ML estimates for materials that may not exist:

Formula; Symmetry; Method; Predicted band-gap energy [eV]
triclinic Sr(PO3)2; P-1; ML-HSE06; 7.41
Sc2Fe6Co3Rh11; P4/mmm; ML-HSE06; 0.00
triclinic NaZn6Mo16WO56; P1; ML-HSE06; 1.16
Al4In9Bi3S24; Cmcm; ML-evGW0; 2.62